Surrogate-model predictions

Compound & Method & Remark & Separation work [J/m2] \\
\hline
Pnma Ir2Si(010) on I4/mcm Cr5B3(101) & ML-estimated r2SCAN+rVV10 & - & 5.13 \\
cubic InP(111)A with a rhombohedral Sb$_2$Te$_2$Se(0001) overlayer & ML-estimated r2SCAN+rVV10 & - & 0.32 \\
rhombohedral Bi$_3$Se$_4$(0001) with a cubic CoSi$_2$(111) overlayer & ML-estimated r2SCAN+rVV10 & - & 1.18 \\
Fm-3m Ag(110) on I41md TaP(101) & ML-estimated r2SCAN+rVV10 & - & 1.98 \\
rhombohedral Ca$_2$PI(10-14) with a fcc Pd(100) overlayer & ML-estimated r2SCAN+rVV10 & this method failed a lab check: work of separation & 1.99 \\
trigonal SrZn$_2$As$_2$(0001) with a hexagonal CdS(0001)A overlayer & ML-estimated r2SCAN+rVV10 & - & 0.74 \\
orthorhombic CsS(010) with a trigonal CaI$_2$(0001) overlayer & ML-estimated r2SCAN+rVV10 & - & 0.16 \\
cubic Cu$_3$NbS$_4$(100) with a rhombohedral LaCuO$_3$(01-12) overlayer & ML-estimated r2SCAN+rVV10 & this method failed a lab check: work of separation & 1.07 \\
cubic ThN(100) with a fcc Pt(111) overlayer & ML-estimated r2SCAN+rVV10 & - & 4.02 \\
fcc Pt(100) with a cubic LaZn(111) overlayer & ML-estimated r2SCAN+rVV10 & - & 4.53 \\
tetragonal SnO(001) with a hexagonal CaP(10-10) overlayer & ML-estimated r2SCAN+rVV10 & - & 0.58 \\
Fm-3m Pb(110) on Fddd TiSi2(010) & ML-estimated r2SCAN+rVV10 & - & 1.47 \\